Properties predicted by machine learning for real and hypothetical materials:

ML-r²SCAN+rVV10 predicts that glassy Si0.172C0.828:H (13 at.% H, 2.715 g/cc) (remark: a learned potential made the glass) has a Young's modulus of 318 GPa.
ML-r²SCAN+rVV10 predicts that amorphous Sb27As19Ge5Se49 (remark: a learned potential made the glass) has a Young's modulus of 19.4 GPa.
ML-r²SCAN+rVV10 predicts that glassy W-Se-Zr-Ge (36 at.% Se, 16 at.% Zr and 8 at.% Ge, balance W) (remark: a learned potential made the glass) has a Young's modulus of 85 GPa.
ML-r²SCAN+rVV10 predicts that glassy tantalum aluminum zirconium oxide (Al/(Ta+Al+Zr) = 0.19, Zr/(Ta+Al+Zr) = 0.15) (remark: a learned potential made the glass) has a Young's modulus of 101 GPa.